Machine-learning estimates:

| compound | space group | theory | result |
|---|---|---|---|
| Mn3Zn5 | I4/mmm | ML-DFT (r2SCAN) | interband ε2 at 0.75 eV 45 |
| monoclinic Gd2NBr2Cl | C2/m, monoclinic | ML-r2SCAN+rVV10 | vibrational free energy at 100 K 29 meV atom⁻¹ |
| Li6ZnSn | P-6m2 | ML-DFT (r2SCAN) | Young's modulus (Y) 45 GPa |
| trigonal PtSb2Te5 | P-3m1, trigonal | ML-DFT (r2SCAN) | interband ε2 at 1.25 eV 51 |